Estimated by a model fitted to DFT

formula; functional; remark; work of separation [J m-2]
P-42_1c Pd4S (001)/Pm-3m K3AuO (110) stack; ML-estimated r²SCAN+rVV10; this method failed a lab check: work of separation; 0.8
Nb (110)/NbSi2 (0001); ML-estimated r²SCAN+rVV10; this method has passed no lab check, and failed one on pairs that react; 4.6
Fm-3m HfC (100)/Pnma PbBr2 (100) stack; ML-estimated r²SCAN+rVV10; this method failed a lab check: work of separation; 0.6
P6_3/mmc Dy (10-10)/P-3m1 BaMg2P2 (0001) stack; ML-estimated r²SCAN+rVV10; this method failed a lab check: work of separation; 1.4
Pm-3m VRh3 (100)/I4/mmm Ba2PbO4 (001) stack; ML-estimated r²SCAN+rVV10; this method failed a lab check: work of separation; 2.2
Pnma ZrGe (001)/P-3m1 Ti2O (01-11) stack; ML-estimated r²SCAN+rVV10; -; 2.6
Pnma NiGe (001)/Fm-3m HfO2 (110) stack; ML-estimated r²SCAN+rVV10; this method failed a lab check: work of separation; 1.1
Pnma PdGe (111)/P6/mmm ThNi2 (0001) stack; ML-estimated r²SCAN+rVV10; -; 3.6
Pa-3 PdAs2 (100)/Pnnm In4Se3 (010) stack; ML-estimated r²SCAN+rVV10; this method failed a lab check: work of separation; 0.5
Fd-3m LaNi2 (111)/Im-3m Ta (111) stack; ML-estimated r²SCAN+rVV10; -; 3.4
Fm-3m PrH2 (110)/Pm-3m ScRh3 (111) stack; ML-estimated r²SCAN+rVV10; -; 2.6
P-3m1 Ce2N2Se (01-11)/P4mm BaTiO3 (100) stack; ML-estimated r²SCAN+rVV10; -; 1.7